Surrogate-model predictions

wurtzite aluminum nitride, Na_{Al}–Ti_{Al} center / ML-estimated HSE06 hybrid DFT (remark: shallow levels aren't counted) / (-1/-2) charge transition level above the VBM: 4.72 eV
beta-silicon nitride, C_{Si}–Kᵢ center / ML-estimated HSE06 hybrid DFT (remark: shallow levels aren't counted) / (+1/0) charge transition level above the VBM: 3.14 eV
monoclinic hafnia (space group P2₁/c, #14), Nb_{Hf}–Liᵢ center / estimated HSE06 hybrid DFT (remark: shallow levels aren't counted) / (+2/+1) charge transition level above the VBM: 3.48 eV
zinc-blende Si₀.₅Ge₀.₅, C_{Si}–N_{Si} center, modeled as an ordered alloy / ML-estimated HSE06 hybrid DFT (remark: shallow levels aren't counted) / (+1/0) charge transition level above the VBM: 0.27 eV
2H-molybdenum disulphide (space group P6₃/mmc, #194), Te_{S}–Nᵢ center / ML-predicted HSE06 hybrid DFT (remark: shallow levels aren't counted) / (0/-1) charge transition level above the VBM: 0.91 eV
ZB gallium arsenide, P_{As}–W_{Ga} center / ML-estimated HSE06 hybrid DFT (remark: shallow levels aren't counted) / (+1/0) charge transition level above the VBM: 0.96 eV
3C-SiC (space group F-43m), B on Si's site next to interstitial Co / surrogate HSE06 hybrid DFT (remark: shallow levels aren't counted) / (+1/0) charge transition level above the VBM: 1.52 eV
cubic Y2O3 (space group Ia-3), Sb on Y's site next to interstitial N / surrogate HSE06 hybrid DFT (remark: shallow levels aren't counted) / (+3/+2) charge transition level above the VBM: 1.81 eV
anatase titanium dioxide (space group I4₁/amd, #141), V_{Ti}–V_{Ti} center / ML-HSE06 hybrid DFT (remark: shallow levels aren't counted) / (-4/-8) charge transition level above the VBM: 2.24 eV
MgO (space group Fm-3m), interstitial Co next to interstitial N / ML-HSE06 hybrid DFT (remark: shallow levels aren't counted) / (+4/+3) charge transition level above the VBM: 0.33 eV
sphalerite (zinc sulphide), Al_{Zn}–Fe_{Zn} center / estimated HSE06 hybrid DFT (remark: shallow levels aren't counted) / (+2/+1) charge transition level above the VBM: 0.16 eV
bixbyite indium(III) oxide (space group Ia3̄, #206), Ge_{In}–Nᵢ center / ML-predicted HSE06 hybrid DFT (remark: shallow levels aren't counted) / (+1/0) charge transition level above the VBM: 1.86 eV
wurtzite GaN (space group P63mc), Zr on Ga's site next to interstitial Ga / ML-predicted HSE06 hybrid DFT (remark: shallow levels aren't counted) / (+4/+2) charge transition level above the VBM: 1.52 eV
α-quartz silica (space group P3₂21, #154), C_{Si}–Liᵢ center / ML-predicted HSE06 hybrid DFT (remark: shallow levels aren't counted) / (+2/+1) charge transition level above the VBM: 0.06 eV
ordered Hf₀.₅Zr₀.₅O₂ (space group Pc, #7), Sr_{Hf}–V_{Zr} center, modeled as an ordered alloy / ML-estimated HSE06 hybrid DFT (remark: shallow levels aren't counted) / (-4/-6) charge transition level above the VBM: 2.51 eV
hexagonal lanthana (space group P3̄m1, #164), Ag_{La}–Mg_{La} center / ML-predicted HSE06 hybrid DFT (remark: shallow levels aren't counted) / (0/-1) charge transition level above the VBM: 1.02 eV
InGaZnO₄ (IGZO) (space group P2/m, #10), Ga_{O}–V_{In} center, modeled as an ordered alloy / ML-estimated HSE06 hybrid DFT (remark: shallow levels aren't counted) / (+2/+1) charge transition level above the VBM: 1.78 eV
sinoite (disilicon dinitride oxide), P_{Si}–Naᵢ center / ML-predicted HSE06 hybrid DFT (remark: shallow levels aren't counted) / (0/-2) charge transition level above the VBM: 5.2 eV
cubic BAs (space group F-43m), Fe on B's site next to interstitial Ni / estimated HSE06 hybrid DFT (remark: shallow levels aren't counted) / (+1/-1) charge transition level above the VBM: 0.66 eV
corundum (aluminum oxide), Sn_{Al}–Niᵢ center / ML-HSE06 hybrid DFT (remark: shallow levels aren't counted) / (0/-1) charge transition level above the VBM: 5.71 eV
c-boron nitride, C_{B}–Crᵢ center / ML-estimated HSE06 hybrid DFT (remark: shallow levels aren't counted) / (0/-1) charge transition level above the VBM: 5.01 eV
diamond-cubic Ge (space group Fd-3m), Nb on Ge's site next to a vacancy of Ge / ML-estimated HSE06 hybrid DFT (remark: shallow levels aren't counted) / (0/-1) charge transition level above the VBM: 0.1 eV
β-Ga2O3 (space group C2/m), S on O's site next to interstitial F / ML-predicted HSE06 hybrid DFT (remark: shallow levels aren't counted) / (+4/+3) charge transition level above the VBM: 0.64 eV
zinc-blende CdTe (space group F-43m), B on Cd's site next to interstitial Fe / estimated HSE06 hybrid DFT (remark: shallow levels aren't counted) / (+2/+1) charge transition level above the VBM: 0.65 eV